Neural-network predictions for known or invented materials.

Calculations on HMoS (R3m, rhombohedral) with ML-r2SCAN yield a minimum plasma frequency of 1.90 eV.

With ML-r2SCAN, we obtain for CdO7Ti2Zr (P2_1/c, monoclinic) a r2SCAN Eg w/o SOC of 3.31 eV.

Calculations on TcCu2In3 (P4/mmm) with ML-r2SCAN yield a luminous transmittance of a 10 nm thick film of 22.3 %.

Calculations on Ni4Si4U3 (Immm, orthorhombic) with ML-r2SCAN yield a modulus of elasticity of 180 GPa.